A fitted model's guesses (not simulated directly)

[ML-r²SCAN+rVV10] PbKCs2Fr2Cl7 (R-3): estimated direct gap Eg,dir with spin-orbit coupling included = 3.90 eV
[ML-HSE06] YAg2AsSe4 (P-3c1): estimated direct gap Eg,dir with spin-orbit coupling included = 1.41 eV
[ML-HSE06] Y3BiZr4O14 (R-3m): estimated direct gap Eg,dir with spin-orbit coupling included = 4.26 eV
[ML-HSE06] K2Na2HgAs2 (R-3m): estimated direct gap Eg,dir with spin-orbit coupling included = 1.31 eV
[ML-r²SCAN] AgFrCl2 (R-3m): estimated direct gap Eg,dir with spin-orbit coupling included = 3.42 eV
[ML-HSE06] Tb4BiAgS8 (R3m) (remark: 4f levels left out): estimated direct gap Eg,dir with spin-orbit coupling included = 2.52 eV
[ML-HSE06] CsCu3Te2 (C2/m): estimated direct gap Eg,dir with spin-orbit coupling included = 1.32 eV
[ML-HSE06] thorium nitride fluoride (Pnma): estimated direct gap Eg,dir with spin-orbit coupling included = 3.58 eV
[ML-HSE06] BiCa3I3 (Pm-3m): estimated direct gap Eg,dir with spin-orbit coupling included = 1.60 eV
[ML-r²SCAN] Ca2CdWO6 (R-3): estimated direct gap Eg,dir with spin-orbit coupling included = 3.51 eV
[ML-GW (G0W0 from r²SCAN)] Ra2Cu2O5 (Pna21): estimated direct gap Eg,dir with spin-orbit coupling included = 2.47 eV
[ML-HSE06] tantalum pentoxide (Cm): estimated direct gap Eg,dir with spin-orbit coupling included = 4.81 eV
[ML-r²SCAN+rVV10] calcium iodide (P-3m1): estimated direct gap Eg,dir with spin-orbit coupling included = 4.20 eV
[ML-r²SCAN+rVV10] Hg3Sb6MoH12F54 (P-1): estimated direct gap Eg,dir with spin-orbit coupling included = 2.73 eV
[ML-HSE06] Hg2Zn3Te5 (Cmc21): estimated direct gap Eg,dir with spin-orbit coupling included = 0.97 eV
[ML-r²SCAN] Rh3Ag3Tl2K4F18 (Amm2): estimated direct gap Eg,dir with spin-orbit coupling included = 1.64 eV